Estimates for ideal, clean interfaces

Task: estimate the surrogate r²SCAN+rVV10 result for cubic YB$_{12}$ (100) on top of pyrochlore Ca$_{2}$Ta$_{2}$O$_{7}$ (100) (remark: this method failed a lab check: work of separation).
Answer: work of separation 1.46 J/m²

Task: estimate the surrogate r²SCAN+rVV10 result for a film of Al (111) on TiO$_{2}$ (100) (rutile type) (remark: this method failed a lab check: a work of adhesion's change between two substrates).
Answer: work of separation 1.23 J/m²

Task: estimate the surrogate r²SCAN+rVV10 result for cubic CsPbCl$_{3}$ (100) on top of cubic GaP (110).
Answer: work of separation 0.49 J/m²

Task: estimate the surrogate r²SCAN+rVV10 result for cubic LaSn$_{3}$ (100) on top of trigonal CaIr$_{2}$P$_{2}$ (10$\bar{1}$0) (remark: this method failed a lab check: work of separation).
Answer: work of separation 1.91 J/m²

Task: estimate the surrogate r²SCAN+rVV10 result for cubic Li$_{3}$Sb (110) on top of cubic ErAuSn (110).
Answer: work of separation 1.79 J/m²

Task: estimate the surrogate r²SCAN+rVV10 result for kagome CoSn (20$\bar{2}$1) on top of fluorite-type PtIn$_{2}$ (111).
Answer: work of separation 1.57 J/m²

Task: estimate the surrogate r²SCAN+rVV10 result for hexagonal Nb$_{4}$AlC$_{3}$ (0001) on top of cubic SiC$_{2}$N$_{4}$ (111) (remark: this method failed a lab check: work of separation).
Answer: work of separation 1.99 J/m²

Q: What does surrogate r²SCAN+rVV10 give for orthorhombic Pd$_{3}$S (001) on top of B2 TiRe (100)?
A: The work of separation is 4.49 J/m².

Task: estimate the surrogate r²SCAN+rVV10 result for cubic ZrB$_{12}$ (111) on top of rhombohedral MnTiO$_{3}$ (0001) (remark: this method failed a lab check: work of separation).
Answer: work of separation 1.8 J/m²

Task: estimate the surrogate r²SCAN+rVV10 result for β-WP$_{2}$ (010) on top of orthorhombic PbBr$_{2}$ (001) (remark: this method failed a lab check: work of separation).
Answer: work of separation 0.3 J/m²

Q: What does surrogate r²SCAN+rVV10 give for Re(0001) on Si-ended RuSi(111) (caesium chloride structure) (remark: this method has passed no lab check, and failed one on pairs that react)?
A: The work of separation is 4.29 J/m².

Q: What does surrogate r²SCAN+rVV10 give for rhombohedral Al$_{4}$C$_{3}$ (0001) on top of δ-ZnCl$_{2}$ (110)?
A: The work of separation is 0.48 J/m².

Task: estimate the surrogate r²SCAN+rVV10 result for NaCl-type HoS (100) on top of monoclinic Bi$_{2}$O$_{3}$ (10$\bar{1}$) (remark: this method failed a lab check: work of separation).
Answer: work of separation 1.31 J/m²

Task: estimate the surrogate r²SCAN+rVV10 result for chalcopyrite MgGeAs$_{2}$ (001) on top of tetragonal SnF$_{4}$ (001).
Answer: work of separation 0.71 J/m²

Q: What does surrogate r²SCAN+rVV10 give for hexagonal Be (10$\bar{1}$0) on top of β′-NbRu (101)?
A: The work of separation is 4.95 J/m².

Q: What does surrogate r²SCAN+rVV10 give for hexagonal Dy (10$\bar{1}$0) on top of tetragonal Zr$_{3}$GeO$_{8}$ (001) (remark: this method failed a lab check: work of separation)?
A: The work of separation is 3.16 J/m².

Q: What does surrogate r²SCAN+rVV10 give for C2/m Ti8Se3(20-1) on P-3m1 Ni2In3(01-11)?
A: The work of separation is 3.26 J/m².

Task: estimate the surrogate r²SCAN+rVV10 result for monoclinic XeF$_{4}$ (10$\bar{2}$) on top of rhombohedral NaLuS$_{2}$ (10$\bar{1}$4).
Answer: work of separation 0.77 J/m²

Task: estimate the surrogate r²SCAN+rVV10 result for β-W (111) on top of hexagonal Ta$_{2}$GaC (0001).
Answer: work of separation 5.56 J/m²

Task: estimate the surrogate r²SCAN+rVV10 result for a film of Pd (001) on γ-LiAlO2-type LiAlO$_{2}$ (100) (remark: this method failed a lab check: a work of adhesion's change between two substrates).
Answer: work of separation 0.81 J/m²

Q: What does surrogate r²SCAN+rVV10 give for Fm-3m Co2MnSi(110) on Pnma CaZrO3(010) (remark: this method failed a lab check: work of separation)?
A: The work of separation is 1.39 J/m².

Task: estimate the surrogate r²SCAN+rVV10 result for hexagonal BaAgP (0001) on top of hexagonal Li$_{3}$As (10$\bar{1}$0).
Answer: work of separation 0.95 J/m²

Task: estimate the surrogate r²SCAN+rVV10 result for tetragonal Hf$_{2}$Si (001) on top of cubic RbCaF$_{3}$ (110) (remark: this method failed a lab check: work of separation).
Answer: work of separation 1.12 J/m²

Q: What does surrogate r²SCAN+rVV10 give for K(110) on LaAlO3(10−14) (rhombohedral perovskite structure) (remark: this method failed a lab check: a work of adhesion's change between two substrates)?
A: The work of separation is 0.58 J/m².